Surrogate-model predictions for known or invented materials (not simulated directly):

ML-r2SCAN run on a-La0.34Ta0.34Si0.32O2 (remark: a learned potential made the glass) finished: DC dielectric constant = 15
ML-r2SCAN run on LaIr7 (Fm-3m), single La ↔ Ir site swap, charge: 0 finished: formation energy of a close antisite pair = 3.2 eV
ML-HSE06+SOC run on junction between GaAs1−xPx (x = 0.25) and InxAl1−xP (x = 0.5) on a (001) GaP substrate (remark: this method failed a lab check) finished: conduction band discontinuity ΔEc (positive if higher in In0.5Al0.5P) = -0.4 eV
ML-r2SCAN run on ErSi/InAlP2(001) Schottky junction finished: γ_int = -0.5 J m-2
ML-HSE06 run on Rb2La9NpAs2S10 (R-3) finished: estimated energy band gap = 0.0 eV
an ML model of the study of adsorption in HSE06 (starting from r2SCAN's structures) run on Y2ZrCo9(0001) surface (R-3m) finished: energy of hydrogen adsorption with the Heyd–Scuseria–Ernzerhof (HSE06) functional = -0.7 eV
ML-r2SCAN+D4 run on RhSbS (P2_13) finished: modulus of elasticity in shear = 84 GPa
ML-r2SCAN run on H3PtZn2 (Pnma) finished: bulk modulus B0 = 91 GPa